The following values are all machine-learning estimates of the named functional's results, rather than calculations or measurements. Some random noise has been added.

Method: ML-predicted r2SCAN; property: energy of segregation (dopant at the optimal interface site minus dopant in the semiconductor); structure: interstitial Li sitting between the amorphous Mg0.8Al0.2O1.1 film and the Si(001) surface (remark: an idealized interface; a learned potential made the glass); value: -1.39 eV.
Property: segregation energy (final minus initial energy as the dopant leaves the semiconductor interior for the best interface site); system: the Hf_i defect at the SiGe(001) face beneath a layer of Tm (remark: an idealized interface); ML-predicted r2SCAN value: -1.80 eV.
Estimated dopant segregation energy (positive if the dopant prefers the semiconductor interior to every interface site) for interstitial Mn at the buried interface of V2B3-covered Si(001) (remark: an idealized interface) (ML-predicted r2SCAN): about -2.33 eV.
Note on the Fe_i defect sitting between the Os film and the Si(001) surface (remark: an idealized interface): best-site segregation energy with ML-predicted r2SCAN is -1.62 eV.
Property: bulk-to-interface segregation energy; system: a single O interstitial at the interface of Si(001) with an overlayer of amorphous Al0.6Ti0.4O1.7 (remark: an idealized interface; a learned potential made the glass); ML-predicted r2SCAN value: -1.0 eV.
Going by ML-predicted r2SCAN, the best-site segregation energy (interface minus semiconductor interior) for substitutional B on the Ge site located at the Ge(110)/TaSi2 boundary (remark: an idealized interface) should be -0.1 eV.
The entry for a single P atom replacing Si at the buried interface of Tl (hcp)-covered SiGe(001) (remark: an idealized interface) records the ML-predicted r2SCAN segregation energy per atom (most stable interface position minus a position inside the semiconductor) as -0.63 eV.
Note on the Sn/Si(110) heterointerface hosting Sn on a host lattice site (remark: an idealized interface): best-site segregation energy with ML-predicted r2SCAN is -0.58 eV.
ML-predicted r2SCAN predicts the solute segregation energy (energy with the dopant at its preferred interface site less that with it in the semiconductor) for the TiRu/Si(001) interface with substitutional Zn on the Si site (remark: an idealized interface) to be about -2.2 eV.
ML-predicted r2SCAN segregation energy (energy change on moving the dopant from inside the semiconductor to its most stable interface site) for the Cr interstitial at the plane of contact between ReSi and Si(111) (remark: an idealized interface): about -1.87 eV.
What does ML-predicted r2SCAN give for the interfacial dopant segregation energy of one vanadium atom in an interstitial position at the interface of Si(001) with an overlayer of Ni2Ga3 (relaxed from COD 7221118) (remark: an idealized interface)? -1.5 eV.
For a single S atom replacing Si at an interface site in the Ti3Sb/SiGe(001) stack (remark: an idealized interface), the minimum segregation energy (interface minus semiconductor interior, at the most favourable site) expected from ML-predicted r2SCAN is -3.4 eV.
This section concerns an interface between LaOs2 and Si(111) containing one Sc atom in an interstitial position (remark: an idealized interface), whose bulk-to-interface transfer energy (dopant energy at the best interface site minus that in the semiconductor) in ML-predicted r2SCAN is about -2.7 eV.
Modelling interstitial Fe at the boundary between Ge(110) and a film of PdH (remark: an idealized interface) with ML-predicted r2SCAN, one finds that the dopant segregation energy is -1.6 eV.
The short answer is that the ML-predicted r2SCAN interface segregation energy for interstitial Nb at the boundary between Ge(001) and a film of amorphous Ho0.7Si0.3O1.41N0.16 (remark: an idealized interface; a learned potential made the glass) is -7.67 eV.
Within ML-predicted r2SCAN, the interface segregation energy (referenced to the dopant inside the semiconductor, negative if the best interface site attracts it) for an interface between HfC (rock salt) and SiGe(001) containing interstitial vanadium (remark: an idealized interface) comes to about -2.17 eV.
Applied to a substitutional In atom at the Si(001) face beneath a layer of VGe2 (CrSi2 type) (remark: an idealized interface), ML-predicted r2SCAN gives the interface segregation energy (lowest-energy interface site minus semiconductor bulk site) as about -1.7 eV.
For a single Sn atom replacing Si at the interface of Si(001) with an overlayer of LaZn4 (relaxed from COD 2018489) (remark: an idealized interface), the segregation energy (energy change on moving the dopant from inside the semiconductor to its most stable interface site) at the ML-predicted r2SCAN level of theory is -0.8 eV.
